Properties predicted by machine learning for known or invented materials

Calculations on amorphous Si23Ta58W19 with ML-r2SCAN (remark: a learned potential made the glass) yield a mass density ρ_m of 14.58 g/cm^3.

Calculations on amorphous Al0.53Zr0.47OxNy (N/(N+O) = 0.5) with ML-r²SCAN+rVV10 (remark: a learned potential made the glass) yield a mass density ρ_m of 4.45 g/cm^3.

Calculations on amorphous Al0.53Si0.31Hf0.16OxNy (N/(N+O) = 0.41) with ML-r²SCAN+rVV10 (remark: a learned potential made the glass) yield a mass density ρ_m of 4.36 g/cm^3.

With ML-r²SCAN+rVV10, we obtain for amorphous Ti59B32Si9 oxide (remark: a learned potential made the glass) a mass density ρ_m of 3.14 g/cm^3.

Calculations on amorphous Sb5Ge95 with ML-r²SCAN+rVV10 (remark: a learned potential made the glass) yield a mass density ρ_m of 5.42 g/cm^3.

Calculations on amorphous W37Zr63 with ML-r2SCAN (remark: a learned potential made the glass) yield a mass density ρ_m of 10.19 g/cm^3.

Calculations on amorphous Si0.93Te0.07O2 with ML-r²SCAN+rVV10 (remark: a learned potential made the glass) yield a mass density ρ_m of 2.46 g/cm^3.

With ML-r²SCAN+rVV10, we obtain for amorphous Zr0.54La0.46OxNy (N/(N+O) = 0.49) (remark: a learned potential made the glass) a mass density ρ_m of 5.81 g/cm^3.